Rough figures, taken from calculations and perturbed at random

We ran approximate hybrid DFT (HSE06) on the niobium–vacancy complex (Nb_Hf–Va_O) in baddeleyite-type hafnium dioxide and found that its pair binding energy for Nb_Hf′ + Va_O′ → (Nb_Hf–Va_O)′′ (positive if bound) is 0.8 eV.